# Surrogate-model predictions for real and hypothetical materials (not first-principles results)

We ran ML-r2SCAN meta-GGA on amorphous N51Al35La14 oxide (remark: a learned potential made the glass) and found that its static relative permittivity is 9.1.